Surrogate-model predictions

Compound; Symmetry; System; Method; Migration barrier [eV]
β-gallium sesquioxide; C2/m; Sc hopping between interstitial positions, q = +1; ML-estimated DFT (r2SCAN); 1.02
In2O3; Ia-3; H migration by the interstitial mechanism, bixbyite, charge +1; ML-DFT (r2SCAN); 0.97
wurtzite beryllium monoxide; P6_3mc; vacancy-assisted diffusion of substitutional P on O sites, q = -1; estimated DFT (r2SCAN); 5.01
3C-carborundum; F-43m; vacancy-assisted diffusion of substitutional I on C sites, q = -1; ML-predicted hybrid DFT (HSE06); 5.16
bulk 2H-moly disulfide; P6_3/mmc; Ni hopping between interstitial positions, q = +2; ML-hybrid DFT (HSE06); 1
garnet Y3Al5O12; Ia-3d; S hopping between interstitial positions, q = 0; estimated DFT (r2SCAN); 0.84
HfSiO4; I41/amd; S migration by the interstitial mechanism, zircon-type, charge 0; ML-estimated DFT (r2SCAN); 0.52
aluminium arsenide; -; vacancy-assisted diffusion of substitutional Ta on Al sites, q = -4; ML-estimated DFT (r2SCAN); 2.12
rutile titanium(IV) oxide; P4_2/mnm; Mo hopping between interstitial positions, q = +3; surrogate DFT (r2SCAN); 1.79
ZnO; P63mc; Ti migration by the interstitial mechanism, wurtzite, charge +4; ML-estimated hybrid DFT (HSE06); 1.53
Al2O3; R-3c; Br migration by the vacancy mechanism, corundum, on O's site, paired with a vacancy of O, charge +3; surrogate DFT (r2SCAN); 2.43
LaAlO3; R-3c; Ta migration by the interstitial mechanism, rhombohedral, charge +3; estimated hybrid DFT (HSE06); 2.12
ordered zinc-blende SiGe; F-43m; C hopping between interstitial positions, q = -2; ML-DFT (r2SCAN); 0.83
tetragonal zirconium(IV) oxide; P4_2/nmc; Fe hopping between interstitial positions, q = +1; estimated DFT (r2SCAN); 1.92
ZrSiO4; I41/amd; C migration by the vacancy mechanism, zircon-type, on O's site, paired with a vacancy of O, charge 0; ML-hybrid DFT (HSE06); 2.25
indium monophosphide; -; Nb hopping between interstitial positions, q = +3; ML-hybrid DFT (HSE06); 1.7
rutile tin(IV) oxide; P4_2/mnm; Hf hopping between interstitial positions, q = +3; estimated hybrid DFT (HSE06); 1.47
cuprite red copper oxide; Pn-3m; Ga hopping between interstitial positions, q = +1; surrogate DFT (r2SCAN); 0.41
MgO; Fm-3m; As migration by the interstitial mechanism, rock-salt, charge +5; estimated DFT (r2SCAN); 3.04
ZnS; F-43m; Ru migration by the interstitial mechanism, zinc-blende, charge +3; ML-estimated DFT (r2SCAN); 1.24
AlN; P63mc; Fe migration by the interstitial mechanism, wurtzite, charge +1; surrogate DFT (r2SCAN); 1.26
cadmium(II) telluride; -; Au hopping between interstitial positions, q = +1; ML-estimated hybrid DFT (HSE06); 0.48
bixbyite yttrium sesquioxide; Ia-3; vacancy-assisted diffusion of substitutional P on O sites, q = -1; ML-predicted hybrid DFT (HSE06); 2.67
rhombohedral yttrium oxide fluoride; R-3m; Cr hopping between interstitial positions, q = +3; ML-estimated DFT (r2SCAN); 2.2
diamond-cubic carbon; Fd-3m; Be hopping between interstitial positions, q = +2; ML-estimated DFT (r2SCAN); 1.21
bixbyite scandium sesquioxide; Ia-3; Co hopping between interstitial positions, q = +1; ML-predicted DFT (r2SCAN); 1.24
rhombohedral lithium metatantalate; R3c; Au hopping between interstitial positions, q = -1; estimated DFT (r2SCAN); 1.14
zinc monoselenide; -; W hopping between interstitial positions, q = +1; estimated DFT (r2SCAN); 0.96
zinc-blende boron monoarsenide; F-43m; Mn hopping between interstitial positions, q = +3; surrogate DFT (r2SCAN); 2.06
fluorite-type calcium difluoride; Fm-3m; Sc hopping between interstitial positions, q = +1; estimated DFT (r2SCAN); 1.89
tetragonal tin(II) oxide; P4/nmm; vacancy-assisted diffusion of substitutional S on O sites, q = +2; ML-estimated hybrid DFT (HSE06); 1.56
fluorite-type nickel disilicide; Fm-3m; vacancy-assisted diffusion of substitutional Ag on Si sites; ML-predicted DFT (r2SCAN); 1.89